Estimated by a model fitted to DFT

crystal; symmetry; system; method; remark; result
α-quartz SiO2; -; S-on-O substitution immediately neighbouring the K-on-Si substitution; ML-HSE06; -; binding energy for K_Si(-1) + S_O(0) → K_Si–S_O(-1) 3.96 eV
wurtzite GaN; -; first-neighbour pair formed by Al substituting for Ga and a single La atom replacing Ga; surrogate HSE06; shallow levels aren't counted; transition level below conduction band (+1/0) 2.98 eV
bixbyite Sc2O3; -; Ge_Sc-Sn_Sc complex; ML-estimated HSE06; -; binding energy for E_F pinned at the conduction band's bottom -0.25 eV
β-Ga2O3; -; H_i defect with the Mn interstitial as its nearest neighbour; ML-HSE06; -; binding energy, neutral complex from neutral partners 0.23 eV
4H-SiC; P63mc; Mo_C substitution beside C on the Si site; estimated HSE06; shallow levels aren't counted; CBM-referenced depth of ε(+2/+1) 2.02 eV
germanium; -; C on Ge's site next to Sb on Ge's site; ML-predicted HSE06; -; pair binding energy (C_Ge(0) + Sb_Ge(+1) + 2 e⁻ → C_Ge–Sb_Ge(-1)) 0.13 eV
wurtzite AlN; -; O on N's site next to interstitial Cr; ML-estimated HSE06; shallow levels aren't counted; E_C − ε(+3/+2) 4.53 eV
MoS2; P63/mmc; W interstitial, q = +1, bulk 2H; ML-estimated HSE06; -; migration barrier 1.33 eV
bixbyite In2O3; Ia-3; nearest-neighbor pair of an extra, interstitial nickel atom and molybdenum at an indium site; ML-estimated HSE06; -; binding energy (positive if they attract) (between neutral defects) 0.28 eV
zinc-blende InP; -; C_P-Cu_i complex; ML-predicted HSE06; -; energy released by the reaction C_P(-1) + Cu_i(+1) → C_P–Cu_i(0) 0.58 eV
diamond (C); -; Li replacing a C atom paired with substitutional Mg on the C sublattice; ML-HSE06; -; binding energy (positive if they attract) (Li_C(-2) + Mg_C(-1) → Li_C–Mg_C(-3)) 3.76 eV
SiGe, ordered as zinc blende (the real alloy is random); -; 1NN complex of one K atom in an interstitial position with substitutional S on the Ge site; surrogate HSE06; -; binding energy of the 0 complex 0.69 eV
diamond cubic Si; Fd-3m; Lu_Si-Cl_i pair; ML-HSE06; shallow levels aren't counted; ε(+2/+1) referenced to the valence band edge 0.17 eV
cuprite Cu2O; -; Co atom at an interstitial site [+1]; surrogate r2SCAN; -; hopping barrier for long-range diffusion 0.71 eV
monoclinic HfO2; -; beryllium atom occupying a hafnium site paired with fluorine in place of one oxygen atom; estimated HSE06; shallow levels aren't counted; transition level for +1/-1 relative to the VBM 1.13 eV
CdTe; F-43m; W hopping via vacancies, zinc-blende, on Cd's site, paired with a vacancy of Cd, charge -2; estimated r2SCAN; -; energy barrier for diffusion (excluding formation) 1.58 eV
CaF2; -; interstitially diffusing K carrying total charge +1, fluorite-type; surrogate r2SCAN; -; hopping barrier for long-range diffusion 1.84 eV
β-Si3N4; -; Be on Si's site next to Nb on Si's site; surrogate HSE06; shallow levels aren't counted; transition level above valence band (-2/-3) 5.4 eV
TiO2; I41/amd; diffusing Ni interstitials in charge state +1, anatase; estimated HSE06; -; energy barrier for diffusion (excluding formation) 0.71 eV
InGaZnO4; P2/m; substitutional Be on the Ga site next to the Mg_Ga substitutional defect, an ordered alloy; surrogate HSE06; -; pair binding energy for a Fermi level at mid-gap -0.33 eV
rock-salt MgO; -; C_O-Fe_Mg pair; surrogate HSE06; shallow levels aren't counted; +7/+5 thermodynamic level (from VBM) 0.39 eV
ZrO2; P42/nmc; W on interstitial sites [0], tetragonal; ML-predicted r2SCAN; -; energy barrier for diffusion (excluding formation) 1.84 eV
wurtzite ZnO; -; Be_Zn-Ge_Zn pair; ML-predicted HSE06; shallow levels aren't counted; ε(+2/+1) − E_V 2.3 eV
rhombohedral LaAlO3; R-3c; Ti-on-La substitution in the first coordination shell of Sr at a site normally held by Al; estimated HSE06; -; binding energy (positive if they attract) (Fermi level at the valence band's top) 0.54 eV